Estimates, from a fitted model

compound | ML-estimated fundamental gap [eV]
NaFeCO3F | 3.84
C2/m MnSb2Se3.85S0.15 | 0.60
Ba$_3$Gd$_{0.25}$Lu$_{0.75}$Ru$_2$O$_9$ | 0.81
In$_3$AsO$_3$ | 1.17
La3S(ClO2)3 | 5.93
HoFe0.5Au0.5O3 | 1.82
MoSe$_{0.03}$S$_{1.97}$ | 1.85
Pr$_2$PCl$_3$ | 1.96
Rb$_2$Cd$_3$SnAs$_4$ | 0.55
S$_{0.2}$Cl$_{0.8}$ | 3.26
Al$_{0.08}$Co$_{1.92}$NiOsO$_6$ | 0.96
Zn$_6$O$_5$Cl$_2$ | 3.65
Ba2ScGaS5 | 2.87
Mg$_{0.37}$Ni$_{2.63}$O$_4$ | 1.11
R$\bar{3}$c Rb$_6$Te$_{11}$O$_{36}$ | 1.55
ZrTl$_4$Te$_4$ | 0.88